In place of calculations or measurements, all entries below give a machine-learned model's estimate of what the named method would yield. Some random noise has been added.

Note that the estimated HSE complex binding energy (neutral defects, energy released on pairing) for a nearest-neighbor Se$_{O}$–Sc$_{i}$ pair in θ-aluminium oxide is -0.59 eV.
We report the estimated HSE pair binding energy (neutral charge states, negative if unbound) for substitutional As on the Se site and Zr occupying one Mo site on neighbouring sites in monolayer MoSe2 as about 1.0 eV.
For a system consisting of an As–La defect pair (As_Si–La_Si) in silicon, the estimated HSE binding energy (positive if they attract) (between neutral defects) is 1.94 eV.
For the Eb (neutral defects, energy released on pairing) of the Pt-Be pair (PtSi–BeGe) in zincblende SiGe (ordered alloy), estimated HSE yields 0.62 eV.
Applied to Cr(110) bonded to rock salt-type VC(110) with 4.1 Zr atoms per square nanometre in between (remark: not checked against measurements), estimated r²SCAN gives the work of separation after relaxation as 3.7 J m⁻².
Here the work of separation (relaxed, with the impurity staying on whichever surface gives the lower energy) for the Au(001)/CrB-type VB(111) stack with 5.7 atoms/nm² of H between the layers (remark: not checked against measurements) is given by estimated r²SCAN as 1.9 J m⁻².
We report the estimated HSE overall cluster binding energy (all species neutral, positive when more stable than the fully separated parts) for a vacancy with two Bi and two B on neighbouring lattice sites in Ge as 4.0 eV.
Question: For the complex formed by lanthanum at a substitutional site and vanadium at a substitutional site in Ge, what is the pairing energy for neutral pair from neutral constituents (energy released on pairing) in estimated HSE? Answer: 2.7 eV.
Method: estimated r²SCAN; property: best-site segregation energy; structure: a single P atom replacing Ge at the boundary between Ge(001) and a film of a-Al2Si2O7 (remark: an idealized interface; a learned potential made the glass); value: about -1.4 eV.
In the estimated r²SCAN description of Cu(111) on bixbyite-type Y2O3(110) with 0.64 ML of H where the two meet (remark: not checked against measurements), the relaxed separation energy per unit area is about 0.9 J m⁻².
We report the estimated r²SCAN interfacial work of separation for Sb(0001) on TiSi2(001) (C54 type) with O impurities at 4.4e14 cm⁻² trapped beneath the film (remark: not checked against measurements) as 0.4 J m⁻².
Estimated HSE predicts the defect binding energy (pair and separate parts all uncharged, positive means bound) for the first-neighbour pair formed by vanadium at a site normally held by W and a single O atom replacing Se in monolayer WSe2 to be 0.3 eV.
What does estimated r²SCAN give for the dopant segregation energy (best interface site relative to the semiconductor interior, negative if the interface is preferred) of an interface between PdGe and Ge(111) containing Zn on a host lattice site (remark: an idealized interface)? -1.3 eV.
Q: What is the estimated HSE binding energy (positive if they attract) (between neutral defects) for a pair made of copper on a lattice site and gallium on a lattice site in α-Ge? A: 0.58 eV.
